Compound, Space group, Functional, Electronic part of the relative permittivity (εel)
Ba2TiS4, No. 11, ML-r2SCANh, 4.55